Estimates for ideal, clean interfaces

CrSBr (001) grown on BaSb2O6 (11-20) | ML-predicted r²SCAN+rVV10 | work of separation (WoS) 0.22 J m-2
Fm-3m Th(111) on Fm-3m Li3Sb(111) | ML-predicted r²SCAN+rVV10 (remark: this method failed a lab check: work of separation) | work of separation (WoS) 0.96 J m-2